## Ru4C (P-3m1)
ML-r2SCAN meta-GGA results
modulus of rigidity: 183 GPa

## Mg12ZnH12 (C2/c, monoclinic)
ML-r2SCAN meta-GGA results
modulus of rigidity: 29.6 GPa

## Cr12Co7Pt7 (R3m)
ML-r2SCAN meta-GGA results
modulus of rigidity: 88 GPa

## CuB2O4 (copper metaborate) (P-1, triclinic)
ML-r²SCAN+U results
modulus of rigidity: 102 GPa

## V9Zr3Ge10 (Cm, monoclinic)
ML-r2SCAN meta-GGA results
modulus of rigidity: 104 GPa

## MoTa4S10 (R3m, rhombohedral)
ML-r²SCAN+rVV10 results
modulus of rigidity: 33.0 GPa

## BeMgTeS (R3m, rhombohedral)
ML-r²SCAN+rVV10 results
modulus of rigidity: 27.4 GPa

## Co2Ba6K9F27 (C2/m, monoclinic)
ML-r²SCAN+U+rVV10 results
modulus of rigidity: 18.4 GPa